Estimates for ideal, clean interfaces

ML-predicted r2SCAN+rVV10 predicts that a P4/mbm yttrium tetraboride (100)/P6₃/mcm Zr₅Ge₃(0001) stack has a work of separation of 3.3 J/m².